Machine-learning estimates, not calculations

Formula & Symmetry & Case & Method & Pairing energy (energy cost of separating the pair) for neutral pair from neutral constituents [eV] \\
\hline
polar orthorhombic HfO2 & Pca2_1 & Sn(Hf)-Ta(Hf) & ML-predicted HSE & 0.1 \\